Machine-learning estimates, not calculations

| compound | method | remark | W_sep [J/m2] |
|---|---|---|---|
| Al(111)–Al-terminated Ta2AlC(0001) interface | ML-predicted r²SCAN+rVV10 | this method has passed no lab check, and failed one on pairs that react | 2.4 |
| Ti2InN(10-10) (P6_3/mmc) with a PtSi(100) (Pnma) overlayer | ML-predicted r²SCAN+rVV10 | - | 2.1 |
| Fm-3m Li3Sb(110) on P41212 SiO2(001) | ML-predicted r²SCAN+rVV10 | - | 2.1 |
| Ge(111) (Fd-3m) with a TmTl(111) (Pm-3m) overlayer | ML-predicted r²SCAN+rVV10 | this method failed a lab check: work of separation | 2.1 |
| TiB(001) (Pnma) with a Ti5Te4(110) (I4/m) overlayer | ML-predicted r²SCAN+rVV10 | - | 1.8 |
| TiN(100) (Fm-3m) with a Fe3Si(110) (Fm-3m) overlayer | ML-predicted r²SCAN+rVV10 | - | 2.4 |
| Pm-3m Sr3SnO(100) on P-3m1 La2O2S(0001) | ML-predicted r²SCAN+rVV10 | this method failed a lab check: work of separation | 0.8 |
| AlSb(111)B (F-43m) with a BaMg2As2(0001) (P-3m1) overlayer | ML-predicted r²SCAN+rVV10 | - | 1.1 |
| LaSeF(0001) (P6_3/mmc) with a K2PdCl4(100) (P4/mmm) overlayer | ML-predicted r²SCAN+rVV10 | - | 0.8 |
| SrS(100) (Fm-3m) with a LaCu2(10-11) (P6/mmm) overlayer | ML-predicted r²SCAN+rVV10 | this method failed a lab check: work of separation | 0.7 |
| Nb3Au(100) (Pm-3n) with an AuZn(100) (Pm-3m) overlayer | ML-predicted r²SCAN+rVV10 | - | 3.6 |
| CdCl2(0001) (R-3m) with a Ca3SiO(110) (Pnma) overlayer | ML-predicted r²SCAN+rVV10 | - | 0.6 |
| Pm-3m ZrRu(111) on P-3m1 SnSe2(0001) | ML-predicted r²SCAN+rVV10 | this method failed a lab check: work of separation | 3.1 |
| NbN(10-12) (P-6m2) with a Th(111) (Fm-3m) overlayer | ML-predicted r²SCAN+rVV10 | - | 4 |
| Fm-3m La(110) on P42/mnm MoO2(100) | ML-predicted r²SCAN+rVV10 | - | 3 |
| Immm Ti3B4(001) on Pnma Co2Si(101) | ML-predicted r²SCAN+rVV10 | - | 4.6 |
| MnF2(100) (P4_2/mnm) with a GaSe(0001) (P-6m2) overlayer | ML-predicted r²SCAN+rVV10 | - | 0.2 |
| LaGa2(0001) (P6/mmm) with an Y2C(0001) (R-3m) overlayer | ML-predicted r²SCAN+rVV10 | - | 2.6 |
| Ba3V2O8(0001) (R-3m) with a ScPd3(111) (Pm-3m) overlayer | ML-predicted r²SCAN+rVV10 | this method failed a lab check: work of separation | 1 |
| CrB4(100) (Pnnm) with a Cu(100) (Fm-3m) overlayer | ML-predicted r²SCAN+rVV10 | - | 3.5 |
| I-42d AgAlS2(110) on Pnma LaAsTe(001) | ML-predicted r²SCAN+rVV10 | - | 0.8 |
| Im-3m Li(100) on P6222 NbSi2(10-10) | ML-predicted r²SCAN+rVV10 | - | 2.1 |
| BaBiO3(10-1) (C2/m) with a V(110) (Im-3m) overlayer | ML-predicted r²SCAN+rVV10 | this method failed a lab check: work of separation | 4.5 |
| SrTiO3(100) (Pm-3m) with a ScRh3(111) (Pm-3m) overlayer | ML-predicted r²SCAN+rVV10 | this method failed a lab check: work of separation | 1.8 |
| PtSn(10-11) (P6_3/mmc) with a CoGe2(110) (Cmce) overlayer | ML-predicted r²SCAN+rVV10 | - | 2.5 |
| Sc5Ge3(0001) (P6_3/mcm) with a PdTe2(0001) (P-3m1) overlayer | ML-predicted r²SCAN+rVV10 | - | 2.3 |
| Pbam Y4C5(110) on Pnma Pt3Ge2(100) | ML-predicted r²SCAN+rVV10 | - | 2.9 |
| ZnSnF6(01-12) (R-3) with a SrCaSi(001) (Pnma) overlayer | ML-predicted r²SCAN+rVV10 | - | 2.1 |
| Rh(100) (Fm-3m) with a NiSi(011) (Pnma) overlayer | ML-predicted r²SCAN+rVV10 | - | 4.8 |
| MgF2(100) (P4_2/mnm) with a LaCu2(10-10) (P6/mmm) overlayer | ML-predicted r²SCAN+rVV10 | this method failed a lab check: work of separation | 0.5 |
| Cd(0001)–TiAl-terminated Ti3AlN(111) interface | ML-predicted r²SCAN+rVV10 | this method has passed no lab check, and failed one on pairs that react | 2.2 |
| CaMg2As2(0001) (P-3m1) with an YH2(111) (Fm-3m) overlayer | ML-predicted r²SCAN+rVV10 | this method failed a lab check: work of separation | 0.9 |